ML-DFT (r2SCAN) predicts that BaB2O5H2 (space group P2_1) has a largest electromechanical coupling k_t² of 2.1 %.